Machine-learning estimates for materials that may not exist:

formula, space group, case, functional, remark, result
MnNiPd5, "P4/mmm, tetragonal", (112) surface plane, ML-DFT-r2SCAN, -, electron work function 4.79 eV
film of Sn(100) on GaPO4(01−12) (berlinite type), -, -, ML-r2SCAN+rVV10 with HSE06 band edges, -, electron barrier height 2.42 eV
AgInP2Se6, P-31c, "(10-10) surface, from the bulk band edges", ML-r2SCAN+rVV10, -, VBM depth below vacuum 5.61 eV
Zn2Ru3O8, P4332, "Zn migration by the interstitial mechanism, charge: 2, path: the easiest", ML-HSE06 on a learned potential's paths, -, Em 0.70 eV
Br6GdHo2Ni6, "R-3m, rhombohedral", (01-15) surface plane, ML-RPBE, -, RPBE adsorption energy of O -0.51 eV
Er3CrS6, Pnnm, -, ML-r2SCAN and r2SCAN+rVV10, -, εs 17.9
Pt3Sn(111) on LaOBr(001) (matlockite structure), -, -, ML-r2SCAN+rVV10 with HSE06 band edges, -, electron barrier height 2.14 eV
LaGa0.75Sc0.25O3/Sr0.5Ca0.5Sn0.25Ti0.75O3 on SrTiO3(001), -, -, an ML model of a dielectric-dependent hybrid + SOC, this method failed a lab check, band offset CBM(Sr0.5Ca0.5Sn0.25Ti0.75O3) − CBM(LaGa0.75Sc0.25O3) -2.63 eV
1L MoSi2N4 in contact with NiTe2, -, -, ML-r2SCAN+rVV10, -, ideal work of separation (unrelaxed) 0.29 J m-2
C20H22O4, "C2, monoclinic", "(10-1) surface plane, from the bulk band edges", ML-r2SCAN+rVV10, -, VBM depth below vacuum 5.53 eV
Ba3IrO7Ti, "Cmcm, orthorhombic", "Ir_Ti–Ti_Ir double antisite, charge: 0", ML-DFT-r2SCAN, -, formation energy of a pair of neighbouring anti-site defects 0.32 eV
"glassy TaTeZrON (21.8 at.% Ta, 6.8 at.% Te, 3.9 at.% Zr, 49.9 at.% O and 17.5 at.% N)", -, -, ML-DFT-r2SCAN, a learned potential made the glass, static dielectric constant ε0 22.9
CuIr3S8Sb2, "F-43m, cubic", (110) surface plane, an ML model of the study of adsorption in HSE06 (starting from r2SCAN's structures), -, adsorption energy E_ads of CO calculated with the HSE06 hybrid functional -1.86 eV
Rb2Te3, "Pnma, orthorhombic", "Te vacancy (VTe), in the growth that favours it most", ML-r2SCAN+rVV10 with HSE06 band edges, further charges may be stable, defect formation energy E^f for a mid-gap Fermi level 0.55 eV
Co2Ga2In5Zr2, "P2/m, monoclinic", (001) surface plane, ML-RPBE, -, RPBE adsorption energy of H -0.13 eV
Y6Sn2ON, Fm-3m, -, ML-DFT-r2SCAN, -, modulus of rigidity 52 GPa